These calculated values have been blurred a little, so none is exact

monoclinic HfO2, nitrogen substituting for oxygen paired with scandium on the hafnium site
functional: approximate HSE06
remark: the host may rearrange around N_O(+3)
binding energy of the complex formed via N_O(+3) + Sc_Hf(-1) → N_O–Sc_Hf(+2): 1.09 eV